{"compound": "F-43m ZnS(111)A on Pmc21 ScAlN2(110) [wurtzite (10-10)], fit 2", "method": "ML-r²SCAN+rVV10 with HSE06 band edges", "ΔE_v (film relative to the substrate) [eV]": 0.4}
{"compound": "hexagonal AcBr₃ (101̄0)/orthorhombic FeAs₂ (101) stack", "method": "ML-r²SCAN+rVV10 with HSE06 band edges", "ΔE_v (film relative to the substrate) [eV]": -2.4}